Machine-learning estimates, not calculations

Formula  Functional  Remark  Work of separation [J/m²]
Os(0001) in contact with Sn-terminated 211 MAX-structured Ti₂SnC(0001)  ML-estimated r2SCAN+rVV10  this method has passed no lab check, and failed one on pairs that react  3.67
orthorhombic ZrSi₂(010)/tetragonal In(110) junction  ML-estimated r2SCAN+rVV10  -  1.95